# Predictions of a model fitted to DFT for known or invented materials

Na2SF8 (#47)
functional: ML-r²SCAN
hole effective mass: 7 m0